Output of a DFT surrogate for real and hypothetical materials.

| Formula | Symmetry | Case | Method | Remark | Result |
|---|---|---|---|---|---|
| Mg2Mn4ZnNi4 | P4mm | - | ML-r²SCAN | - | predicted band gap 0.0 eV |
| Sr$_3$Al$_2$Si$_3$O$_{12}$ | Ia-3d, no. 230 | nickel-for-aluminum substitution, at the allowed chemical potentials that minimize its formation energy | ML-r²SCAN with HSE06 band edges | further charges may be stable | formation energy with Fermi level in mid gap -0.2 eV |